Estimated by a model fitted to DFT

| crystal | functional | remark | ideal work of separation (W_sep) [J/m^2] |
|---|---|---|---|
| cubic YMg(110)/tetragonal Mo₅Ge₃(101) interface | estimated r2SCAN+rVV10 | - | 2.93 |
| cubic Ni(111)/SiC(110) (F4̄3m) interface | estimated r2SCAN+rVV10 | this method failed a lab check: work of separation | 3.83 |
| cubic ThTe(110)/hexagonal LaCu₂(101̄0) interface | estimated r2SCAN+rVV10 | - | 2.15 |
| hexagonal Zr₂InN(0001)/cubic DyH₂(111) interface | estimated r2SCAN+rVV10 | - | 2.27 |